Machine-learning estimates, not calculations

Formula, Functional, Remark, Work of interfacial separation [J m⁻²]
ZnGa₂O₄(110)/Mg₂GeO₄(110) interface, ML-predicted r2SCAN+rVV10, -, 4.35
Pt(111)/K₃Bi(0001) interface, ML-predicted r2SCAN+rVV10, this method failed a lab check: work of separation, 1.47
V₃B₂(110)/Ta₂Si(211) interface, ML-predicted r2SCAN+rVV10, -, 4.79
Fm-3m TmN(100) on P4/nmm SnO(001), ML-predicted r2SCAN+rVV10, -, 0.5